ML estimates

ML-DFT (r2SCAN) gives NbPdGe in Pnma a phonon-limited resistivity at 300 K of 87 μΩ cm.
ML-DFT (r2SCAN) predicts that Sb-doped Co at 700 K has a free energy of segregation to grain boundaries of -0.7 eV.
ML-hybrid DFT (HSE06) predicts that a vacant nitrogen site in Zn2AlAsN4 in Pmn21 (remark: further charges may be stable) has a transition level above valence band (0/-1) of 2.9 eV.
ML-r²SCAN+rVV10 predicts that La2MoSe7O27 in P3 (at 300 K) has an isotopically pure lattice thermal conductivity of 0.9 W/(m K).